- β-AlGaO3/β-(AlxGa1−x)2O3 (x = 0.375) heterostructure, (−201) orientation, at the in-plane lattice constant of β-Al1.5Ga0.5O3: an ML model of a dielectric-dependent hybrid + spin-orbit coupling (remark: this method failed a lab check) barrier height for electrons going from the first layer to the second layer -0.28 eV
- Mn2TaSe6 [P-31m, No. 162]: ML-PBEsol G-modulus 21.8 GPa
- stack with a mixed oxide of scandium (50%) and vanadium (50%) between amorphous SiO2 and amorphous HfO2: ML-r2SCAN (remark: a learned potential made the glass; this method failed a lab check; the HfO2 is largely crystalline) threshold voltage shift -0.157 V
- ordered Al0.5In0.5F3 [R-3, No. 148]: ML-HSE06 estimated E_gap 7.68 eV
- a-Zn0.63Nb0.37O0.894N0.44: ML-r2SCAN+rVV10 (remark: a learned potential made the glass) energy of formation -1.70 eV/atom
- amorphous As43P38Y19 oxide: ML-r2SCAN (remark: a learned potential made the glass) ΔEf -2.49 eV/atom
- Y4Si2C(101) [C2/m, No. 12]: ML-r2SCAN specific surface energy 1.13 J/m²
- Pt9Te7 [P-1]: ML-r2SCAN+rVV10 formation energy -0.27 eV/atom
- Sr0.5Pb0.5Hf0.5Ti0.5O3/PbSnO3 heterostructure, (001) orientation, at the in-plane lattice constant of SrHf0.5Ti0.5O3: an ML model of a dielectric-dependent hybrid + spin-orbit coupling (remark: this method failed a lab check) barrier height for electrons going from the first layer to the second layer -0.60 eV
- a-(Nb2O5)0.36(Sc2O3)0.35(P2O5)0.29: ML-r2SCAN+rVV10 (remark: a learned potential made the glass) gravimetric density 3.72 g cm⁻³
- TaIrTe4 [P-3]: ML-r2SCAN plasma energy ħω_p 1.11 eV
- Pt(111) on Sn-ended Ti2SnC(0001) (211 MAX structure): ML-r2SCAN+rVV10 (remark: this method failed a lab check) interface separation energy 3.37 J/m²
- Fm-3m ThGe(100) on R-3m LaCuO2(01-12): ML-r2SCAN+rVV10 with HSE06 band edges (remark: this method failed a lab check) φBn 1.17 eV
- Sr3CdB8O16 [P2, No. 3]: ML-r2SCAN static k value 7.3
- Pt4Br7F9 [P1, No. 1]: ML-r2SCAN+rVV10 hole effective mass 5.5 m_e
- CsRu(CN)3 [R3m]: ML-r2SCAN electronic dielectric permittivity εel (r2SCAN meta-GGA) 4.06
- Al0.0625Ga0.9375P0.625Sb0.375/Zn0.875Mg0.125Se0.75Te0.25 heterostructure, (110) orientation, at the in-plane lattice constant of GaAs: ML-HSE06 + spin-orbit coupling (remark: this method failed a lab check) barrier height for holes going from the first layer to the second layer 0.79 eV
- Ca3Mg5Ge8O24 [P1, No. 1]: ML-r2SCAN hole effective mass 10.9 m_e
- Fe7Mn6Si3(101) [P4/mmm, No. 123]: an ML model of the study of adsorption in HSE06+D4 (starting from r2SCAN+rVV10's structures) H adsorption energy (HSE06+D4) -0.96 eV
- a-Ag12Se65S23: ML-r2SCAN+rVV10 (remark: a learned potential made the glass) modulus of elasticity in tension 17.8 GPa
- Rb2PdS2 [Immm], (031) surface, from the bulk band edges: ML-HSE06 IP 4.32 eV
- ZnV2O6 [P42/mnm], (110) surface: ML-r2SCAN+rVV10 IP 7.58 eV
- BaAgSnTe3 [Fmm2, No. 42]: ML-r2SCAN+rVV10 plasma energy ħω_p 2.16 eV
- a-(Al2O3)0.483(Y2O3)0.183(HfO2)0.333: ML-r2SCAN+rVV10 (remark: a learned potential made the glass) gravimetric density 5.18 g cm⁻³